Estimates for ideal, clean interfaces

cubic CeO2(110)/tetragonal Sr3Ti2O7(001) stack
functional: surrogate r²SCAN+rVV10
ideal work of separation: 0.83 J m-2

Ni(001) bonded to Ta3N5(011)
functional: surrogate r²SCAN+rVV10
remark: this method failed its lab check
ideal work of separation: 2.39 J m-2

tetragonal KInTe2(100)/rhombohedral RbPrSe2(0001) stack
functional: surrogate r²SCAN+rVV10
ideal work of separation: 0.33 J m-2

fcc Cu(110)/orthorhombic CaAg(001) stack
functional: surrogate r²SCAN+rVV10
ideal work of separation: 2.26 J m-2

hexagonal YCu5(10-10)/orthorhombic MoP2(010) stack
functional: surrogate r²SCAN+rVV10
ideal work of separation: 2.83 J m-2

I222 Ag2BaSnSe4(010) on P4/mmm K2PdCl4(100)
functional: surrogate r²SCAN+rVV10
ideal work of separation: 0.2 J m-2

monoclinic Gd3BiO3(20-1)/orthorhombic GeF2(100) stack
functional: surrogate r²SCAN+rVV10
ideal work of separation: 1.48 J m-2

Pmmn CuTe(001) on Pnma Ir2Si(001)
functional: surrogate r²SCAN+rVV10
ideal work of separation: 1.12 J m-2

Sr(001) bonded to Al-terminated LiAlO2(101)
functional: surrogate r²SCAN+rVV10
remark: this method failed a lab check: a work of adhesion's change between two substrates
ideal work of separation: 1.63 J m-2

hexagonal AuSn(0001)/trigonal Ge2Sb2Te5(0001) stack
functional: surrogate r²SCAN+rVV10
remark: this method failed a lab check: work of separation
ideal work of separation: 0.95 J m-2

Fd-3m NdPt2(110) on P42/mnm IrO2(101)
functional: surrogate r²SCAN+rVV10
ideal work of separation: 3.49 J m-2

F-43m NiMnSb(110) on P-3m1 PtSe2(0001)
functional: surrogate r²SCAN+rVV10
ideal work of separation: 0.91 J m-2

hexagonal La(0001)/hexagonal YB2(11-20) stack
functional: surrogate r²SCAN+rVV10
ideal work of separation: 2.53 J m-2

P63/mmc Tc(10-11) on Pm-3m LuPd(111)
functional: surrogate r²SCAN+rVV10
ideal work of separation: 3.5 J m-2

P4/mmm MnPd(110) on Fm-3m YH2(110)
functional: surrogate r²SCAN+rVV10
ideal work of separation: 2.14 J m-2

monoclinic NdCuS2(001)/trigonal HfS2(0001) stack
functional: surrogate r²SCAN+rVV10
ideal work of separation: 0.32 J m-2

cubic Mo3Si(100)/cubic HfN(100) stack
functional: surrogate r²SCAN+rVV10
ideal work of separation: 2.99 J m-2

Hf(0001) bonded to rutile-type GeO2(100)
functional: surrogate r²SCAN+rVV10
remark: this method failed a lab check: a work of adhesion's change between two substrates
ideal work of separation: 5.82 J m-2

zircon TbVO4(110)/rhombohedral Ba3Nb2O8(0001) stack
functional: surrogate r²SCAN+rVV10
ideal work of separation: 0.76 J m-2

cubic LaNi2(110)/cubic Fe(110) stack
functional: surrogate r²SCAN+rVV10
ideal work of separation: 3.37 J m-2

hexagonal Ti(0001)/tetragonal CuMnAs(001) stack
functional: surrogate r²SCAN+rVV10
ideal work of separation: 4.25 J m-2

tetragonal FePt(001)/NaCl-type HgPo(100) stack
functional: surrogate r²SCAN+rVV10
ideal work of separation: 2.85 J m-2

cubic LaPt2(111)/hexagonal CuS(0001) stack
functional: surrogate r²SCAN+rVV10
ideal work of separation: 2.48 J m-2

anti-ThCr2Si2-type La2BiO2(103)/β-DyH2(111) stack
functional: surrogate r²SCAN+rVV10
ideal work of separation: 1.12 J m-2

hexagonal LaZn5(11-21)/hexagonal TaB2(10-12) stack
functional: surrogate r²SCAN+rVV10
ideal work of separation: 3.02 J m-2

I4/mmm Pt2Si(112) on Pm-3m TaIr3(100)
functional: surrogate r²SCAN+rVV10
ideal work of separation: 4.59 J m-2

tetragonal PdHg(110)/tetragonal Bi2O2Se(101) stack
functional: surrogate r²SCAN+rVV10
remark: this method failed a lab check: work of separation
ideal work of separation: 0.72 J m-2

P63/mmc Ti2GaC(0001) on Pm-3m NbIr3(100)
functional: surrogate r²SCAN+rVV10
ideal work of separation: 6.41 J m-2

hexagonal LiPd(10-10)/bct In(110) stack
functional: surrogate r²SCAN+rVV10
ideal work of separation: 2.71 J m-2

orthorhombic SrSn(111)/orthorhombic Ti3B4(001) stack
functional: surrogate r²SCAN+rVV10
ideal work of separation: 1.67 J m-2

tetragonal CoPt(001)/cubic ZnTe(100) stack
functional: surrogate r²SCAN+rVV10
remark: this method failed a lab check: work of separation
ideal work of separation: 2.09 J m-2

tetragonal Sn(100)/tetragonal CoPt(100) stack
functional: surrogate r²SCAN+rVV10
ideal work of separation: 3.36 J m-2